Predictions of a model fitted to DFT for real and hypothetical materials:

With ML-DFT-r2SCAN, we obtain for Ag$_6$Ge$_4$Sn$_6$P$_{12}$Se (space group I$\bar{4}$3m, #217) (temperature: 300) a direction-averaged phonon thermal conductivity of the isotopically pure crystal at 300 K from the Boltzmann transport equation with r2SCAN of 0.56 W m-1 K-1.